{"compound": "HfRh/GaN(0001) Schottky junction", "method": "ML-r²SCAN", "interfacial energy [J/m²]": 0.5}
{"compound": "K2SnGeBi2Te6", "space_group": "P63mc", "method": "ML-GW (G0W0 from r2SCAN)", "estimated Eg [eV]": 1.0}